Estimates, from a fitted model

# ML-estimated Debye temperature [K]; ML-estimated formation enthalpy [eV/atom]; ML-estimated temperature of fusion [K]
GdAlGe4 is 289, -0.40, 1100
LaCoAl₄Si₂ is 471, -0.53, 1500
NbPd is 338, -0.32, 2000
Al₅GeH₁₁C₃ is 501, -0.16, 720
Ba₀.₉₂Pt₄Sb₂.₇₆Sn₉.₂₄ is 217, -0.51, 1100
CrFe₂Ge is 477, -0.08, 1600
PV₁.₅₈S₀.₃₆₆₆N₀.₀₂₃₄ is 538, -0.91, 2000
CrP₀.₂₅Sb₀.₇₅Se₃ is 210, -0.46, 1100
PrPtSi₃ is 365, -0.83, 1800
Na₂Co₂B₁₁.₄Tb₀.₆O₂₁ is 588, -2.57, 1200
TbCo₄Sb₉Ge₃ is 307, -0.27, 1200
EuSi3Pd is 341, -0.64, 1400
V₀.₅₃Sb₀.₄₇ (No. 229) is 287, -0.20, 1500
CsFe2P2 is 325, -0.57, 1500
Sr₂CuTe₀.₇₉W₀.₂₁O₆ is 396, -2.23, 1700
Lu₀.₉Sc₀.₁CuSi is 345, -0.66, 1600
Ba₀.₉₂Ni₄Sb₇.₆₆Sn₄.₃₄ (No. 204) is 263, -0.30, 1100
Al₂SiPbSe₆ is 202, -0.79, 1100
ErAlS is 338, -1.49, 1800
BaCoGe₃ is 299, -0.44, 1200
Zr₅Ga₃P is 362, -0.91, 2100
Hf₀.₄Zr₁.₆AlC is 487, -0.79, 2300
BaLa₄P₁₂ is 321, -1.09, 1600
LuCdNi4 is 314, -0.36, 1500